Q: What does ML-r²SCAN+rVV10 give for a film of P4/mmm FeNi(001) on I-42d SiO2(001) (remark: this method failed a lab check)?
A: The work of separation is 2.2 J/m².